{"compound": "melt-quenched amorphous Ga20Co15Se65", "method": "ML-r2SCAN with HSE06's shift", "remark": "a learned potential made the glass; this method failed a lab check", "estimated Tauc gap [eV]": 1.4}
{"compound": "Nb2GeS4 (2L)", "method": "ML-r2SCAN+rVV10", "remark": "this method failed a lab check", "W_sep [J/m²]": 0.35}
{"compound": "tetragonal RbTlSe2", "space_group": "I4/mcm", "method": "ML-r2SCAN+rVV10", "valence-band hole effective mass [m_e]": 1.1}
{"compound": "a-Fe58K27Ta15", "method": "ML-r²SCAN", "remark": "a learned potential made the glass", "mass density [g cm⁻³]": 5.8}
{"compound": "orthorhombic HfTaC2", "space_group": "Pbcm", "method": "ML-r²SCAN", "free-carrier plasma frequency [eV]": 4.8}
{"compound": "C8H4N2O2", "space_group": "P21/c", "method": "ML-r2SCAN+rVV10", "remark": "without LO-TO splitting", "maximum zone-center phonon frequency (no LO-TO splitting) [1/cm]": 3268}
{"compound": "trigonal ordered Sn0.5Si0.5S2", "space_group": "P-3m1", "method": "ML-HSE", "high-frequency dielectric constant ε∞": 6.0}
{"compound": "P21/c Bi2O3(10-1) on R-3m Ti5Ir2C3(0001)", "method": "ML-r2SCAN+rVV10", "remark": "this method failed a lab check", "ideal work of separation [J/m²]": 3.7}
{"compound": "Pb3Bi2Se6", "space_group": "Cmcm", "method": "ML-r²SCAN", "high-frequency dielectric constant ε∞": 17}
{"compound": "cubic perovskite MgTiO3", "method": "ML-r²SCAN", "bulk modulus [GPa]": 206}
{"compound": "melt-quenched amorphous Ge11Si17Te21Se51", "method": "an ML model of a learned potential", "mass density [g cm⁻³]": 3.9}
{"compound": "amorphous Zr85B15 oxynitride with 39% N", "method": "ML-r2SCAN+rVV10", "remark": "a learned potential made the glass", "Young's modulus [GPa]": 142}
{"compound": "Ti3Si", "space_group": "Pm-3n", "system": "(100) surface", "method": "ML-RPBE", "OH adsorption energy (RPBE) [eV]": -2.2}
{"compound": "monoclinic LuTaO4", "space_group": "C2/c", "system": "Sr(O) defect, in the growth environment that most promotes this defect", "method": "ML-r2SCAN with HSE06 band edges", "remark": "further charges may be stable", "formation energy for EF in the middle of the band gap [eV]": 3.2}
{"compound": "monoclinic Ga2O3", "space_group": "C2/m", "system": "Cr(Ga) defect", "method": "ML-PBE0", "remark": "further charges may be stable", "(−/0) acceptor level above the valence band [eV]": 4.6}
{"compound": "orthorhombic Ba4Sr6Ca5Ti5O25", "space_group": "Pmmn", "method": "ML-r2SCAN+U", "bulk modulus [GPa]": 119}